formula  space group  system  functional  percent of lattice heat conduction due to interband phonon tunneling
CuCrO4  P-1  at 300 K  ML-DFT (r2SCAN)  10.3
SrCa2SnSe4  P2/m, No. 10  at T = 300 K  ML-r2SCAN+rVV10  12.1
SrCu2HgAs2S7  Pmn21  at 300 K  ML-DFT (r2SCAN)  35.2
AgSi2BO6  C2/c, No. 15  at T = 300 K  ML-DFT (r2SCAN)  13.4
LaBiOS2  P4/nmm  at 300 K  ML-r2SCAN+rVV10  5.9
V9S8  P1, No. 1  at T = 300 K  ML-DFT (r2SCAN)  2.7
RbIn3(SeO3)2F6  P63mc, No. 186  at T = 300 K  ML-DFT (r2SCAN)  37.2
Sr3ZrO5  P-4n2, No. 118  at T = 300 K  ML-DFT (r2SCAN)  29.1